{"formula": "orthorhombic Ag2BaO2", "sg": "Immm", "case": "at 300 K", "xc": "ML-r²SCAN", "isotopically pure lattice thermal conductivity [W/(m K)]": 1.76}
{"formula": "rhombohedral Sn3As4O9", "sg": "R3m", "case": "temperature: 300", "xc": "ML-r²SCAN", "mean lattice thermal conductivity with one isotope of each element at 300 K by the Boltzmann equation in r2SCAN [W/(m K)]": 1.06}
{"formula": "Ba4As4Se5S5", "sg": "P4", "xc": "ML-r²SCAN", "mean lattice thermal conductivity with one isotope of each element at 300 K by the Boltzmann equation in r2SCAN [W/(m K)]": 0.61}
{"formula": "cubic Fe3Si2Ge3P6", "sg": "I-43m", "case": "at 300 K", "xc": "ML-r²SCAN", "isotopically pure lattice thermal conductivity [W/(m K)]": 17.5}
{"formula": "monoclinic CaNb2Sb4P2O19", "sg": "Cc", "case": "at 300 K", "xc": "ML-r²SCAN", "isotopically pure lattice thermal conductivity [W/(m K)]": 1.25}
{"formula": "monoclinic AmSbO4", "sg": "C2/c", "case": "at 300 K", "xc": "ML-r²SCAN", "isotopically pure lattice thermal conductivity [W/(m K)]": 6.4}
{"formula": "TiSnO3", "sg": "I4/m", "case": "at 300 K", "xc": "ML-r²SCAN", "isotopically pure lattice thermal conductivity [W/(m K)]": 2.39}
{"formula": "hexagonal K6CoS4", "sg": "P63mc", "case": "at 300 K", "xc": "ML-r²SCAN+rVV10", "isotopically pure lattice thermal conductivity [W/(m K)]": 1.41}
{"formula": "YBiSeS2", "sg": "R3m", "case": "temperature: 300", "xc": "ML-r²SCAN", "mean lattice thermal conductivity with one isotope of each element at 300 K by the Boltzmann equation in r2SCAN [W/(m K)]": 3.4}
{"formula": "cubic Sr2YSbO6", "sg": "Fm-3m", "case": "at 300 K", "xc": "ML-r²SCAN", "isotopically pure lattice thermal conductivity [W/(m K)]": 2.37}
{"formula": "TiGeO4", "sg": "Cmmm", "xc": "ML-r²SCAN", "mean lattice thermal conductivity with one isotope of each element at 300 K by the Boltzmann equation in r2SCAN [W/(m K)]": 19.0}
{"formula": "trigonal Sr2H3Br", "sg": "P-3m1", "case": "temperature: 300", "xc": "ML-r²SCAN+rVV10", "mean lattice thermal conductivity with one isotope of each element at 300 K by the Boltzmann equation in r2SCAN [W/(m K)]": 2.55}
{"formula": "GeV2O6", "sg": "P-1", "case": "at 300 K", "xc": "ML-r²SCAN+U", "isotopically pure lattice thermal conductivity [W/(m K)]": 13.4}
{"formula": "tetragonal SrHfPd2Sb2", "sg": "I-42d", "case": "temperature: 300", "xc": "ML-r²SCAN", "mean lattice thermal conductivity with one isotope of each element at 300 K by the Boltzmann equation in r2SCAN [W/(m K)]": 2.17}
{"formula": "monoclinic NiPdCl4", "sg": "C2/m", "case": "at 300 K", "xc": "ML-r²SCAN+U+rVV10", "isotopically pure lattice thermal conductivity [W/(m K)]": 7.3}
{"formula": "AgCuGaBS4", "sg": "P2221", "case": "temperature: 300", "xc": "ML-r²SCAN+rVV10", "mean lattice thermal conductivity with one isotope of each element at 300 K by the Boltzmann equation in r2SCAN [W/(m K)]": 1.77}